According to ML-r²SCAN, a-PbGeSi (atomic ratio Pb:Ge:Si = 21:52:27) (remark: a learned potential made the glass) has a static dielectric constant of 24.